{"compound": "interface of Al0.75Ga0.25P0.8125Sb0.1875 with In0.25Ga0.75As0.8125Sb0.1875, (001) orientation, at the in-plane lattice constant of Si0.5Ge0.5", "method": "ML-HSE06+SOC", "remark": "this method failed a lab check", "valence-band offset (Al0.75Ga0.25P0.8125Sb0.1875 minus In0.25Ga0.75As0.8125Sb0.1875) [eV]": -0.8}
{"compound": "interface of InGaAs (In fraction 0.1875) with Al0.3125Ga0.6875As0.1875P0.8125, (001) orientation, at the in-plane lattice constant of GaAs0.1875P0.8125", "method": "ML-HSE06+SOC", "remark": "this method failed a lab check", "valence-band offset (In0.1875Ga0.8125As minus Al0.3125Ga0.6875As0.1875P0.8125) [eV]": 0.8}